Estimated by a model fitted to DFT

When HfB₂(10-11) (P6/mmm) on TbHg(111) (Pm-3m) is calculated with ML-estimated r2SCAN+rVV10, the work of separation per unit area is 2.86 J/m². We ran ML-estimated r2SCAN+rVV10 on R-3m RbTmS2(10-11) on P63/mmc BaAgSb(10-12) and found that its work of separation per unit area is 0.66 J/m².